Rough figures, taken from calculations and perturbed at random

## monoclinic HfO2 (P21/c), Ba on Hf's site next to Nb on Hf's site
approximate HSE06 results
remark: the host may rearrange around Ba_Hf–Nb_Hf(+2); a lower state of Ba_Hf–Nb_Hf(+2) may be missing; the host may rearrange around Ba_Hf(+1); a lower state of Ba_Hf(+1) may be missing
pairing energy ((Ba_Hf-Nb_Hf)⁺² from Ba_Hf⁺¹ + Nb_Hf⁺¹, energy released on pairing): 0.21 eV